{"formula": "amorphous Si90Ti8Al2 oxynitride with 10% N", "xc": "ML-r2SCAN", "remark": "a learned potential made the glass", "formation energy [eV per atom]": -2.71}
{"formula": "a-Ge14As39Se47 (at.%)", "xc": "ML-r2SCAN+D3", "remark": "a learned potential made the glass", "formation energy [eV per atom]": -0.05}